Predictions of a model fitted to DFT (not simulated directly)

With an ML model of a dielectric-dependent hybrid + SOC, we obtain for LaScO3/SrHf0.5Sn0.5O3 on CaZr0.75Ti0.25O3(001) (remark: this method failed a lab check) an electron barrier from the first layer into the second of 0.05 eV.
With an ML model of a dielectric-dependent hybrid + SOC, we obtain for the interface of LaInO3 with KTaO3, coherently strained to (001)-oriented BaZrO3 (remark: this method failed a lab check) an electron barrier from the first layer into the second of -1.16 eV.
Calculations on the interface of β-Al1.25In0.25Ga0.5O3 with β-(AlxGa1−x)2O3 (x = 0.375), coherently strained to (001)-oriented β-Ga2O3 with an ML model of a dielectric-dependent hybrid + SOC (remark: this method failed a lab check) yield an electron barrier from the first layer into the second of -0.03 eV.
Calculations on the interface of β-AlGaO3 with β-Ga2O3, coherently strained to (001)-oriented β-Al0.25Ga1.75O3 with an ML model of a dielectric-dependent hybrid + SOC (remark: this method failed a lab check) yield an electron barrier from the first layer into the second of -0.93 eV.
Calculations on the interface of SrxCa1−xHfO3 (x = 0.5) with SrSnxTi1−xO3 (x = 0.25), coherently strained to (001)-oriented Sr0.5Ca0.5HfO3 with an ML model of a dielectric-dependent hybrid + SOC (remark: this method failed a lab check) yield an electron barrier from the first layer into the second of -2.25 eV.
Calculations on the interface of KxAg1−xTaO3 (x = 0.5) with SrHfO3, coherently strained to (001)-oriented BaSn0.5Ti0.5O3 with an ML model of a dielectric-dependent hybrid + SOC (remark: this method failed a lab check) yield an electron barrier from the first layer into the second of 2.27 eV.
With an ML model of a dielectric-dependent hybrid + SOC, we obtain for the interface of β-(InxGa1−x)2O3 (x = 0.125) with β-(AlxGa1−x)2O3 (x = 0.625), coherently strained to (010)-oriented β-Al1.25Ga0.75O3 (remark: this method failed a lab check) an electron barrier from the first layer into the second of 1.71 eV.
Calculations on PbHfO3/BiLuO3 on BiInO3(001) with an ML model of a dielectric-dependent hybrid + SOC (remark: this method failed a lab check) yield an electron barrier from the first layer into the second of 0.30 eV.